Machine-learning estimates, not calculations

{"compound": "ferroelectric orthorhombic hafnium oxide", "system": "defect pair of interstitial Na and substitutional Zr on the Hf site", "method": "estimated HSE06", "remark": "shallow levels aren't counted", "trap level Et − Ev (0/-) [eV]": 5.69}